Machine-learning estimates, not calculations

Q: What does ML-r2SCAN+rVV10 give for Pm-3n Nb3Au(111) on R-3m KNdS2(0001) (remark: this method failed a lab check: work of separation)?
A: The work of interfacial separation is 0.55 J m-2.

Q: What does ML-r2SCAN+rVV10 give for Al(111) on SrMoO3(110) (cubic perovskite structure) (remark: this method has passed no lab check, and failed one on pairs that react)?
A: The work of separation (WoS) is 1.67 J m-2.